Machine-learning estimates for real and hypothetical materials (not simulated directly).

compound & symmetry & method & estimated electronic band gap [eV] \\
\hline
Ba1 Ca3 Ge1 O6 & Cmc21 & ML-DD-r2SCANH with spin-orbit coupling & 6.2 \\
Ge3Sb16Se30 & P3m1 & ML-HSE06 & 0.7 \\